These calculated values have been blurred a little, so none is exact

With approximate hybrid DFT (HSE06), we obtain for Mg on Hf's site next to Nb on Hf's site in monoclinic HfO2 in P21/c (remark: the host may rearrange around Mg_Hf–Nb_Hf(+1)) a transition level (+1/−1) above Ev of 0.83 eV.